These calculated values have been blurred a little, so none is exact

monoclinic HfO2 (P21/c, no. 14), tin on the hafnium site complexed with tungsten on the hafnium site / approximate DFT-HSE06 / E(0/2-) - E_VBM: 4.14 eV
Al2O3 (R-3c), Zr migration by the interstitial mechanism, corundum, charge +2 / approximate DFT-HSE06 / energy barrier for migration along [0 0 1]: 3.08 eV
wurtzite GaN, carbon on the nitrogen site complexed with sulfur on the nitrogen site / approximate DFT-HSE06 / E_CBM - E(+/0): 2.55 eV
beta-SiC, boron on the silicon site complexed with a vacant silicon site / approximate DFT-HSE06 (remark: B_Si–v_Si(0) can rearrange into a lower defect; B_Si–v_Si can rearrange into a lower defect; v_Si can rearrange into a lower defect) / association energy (neutral pair from neutral constituents, energy cost of separating the pair): 0.77 eV
zinc-blende GaAs (F-43m), In on Ga's site next to interstitial Li / approximate DFT-HSE06 / association energy (In_Ga^{×} + Li_i^{•} -> (In_Ga-Li_i)^{•}, energy cost of separating the pair): -0.32 eV
C (Fd-3m), Al on C's site next to a vacancy of C / approximate DFT-HSE06 / association energy (neutral pair from neutral constituents, energy cost of separating the pair): 7.29 eV
monoclinic Ga2O3, nitrogen on the oxygen site complexed with sulfur on the oxygen site / approximate DFT-HSE06 (remark: N_O–S_O(+5) may not be converged; the host may rearrange around N_O–S_O(+5)) / E(5+/3+) - E_VBM: 0.92 eV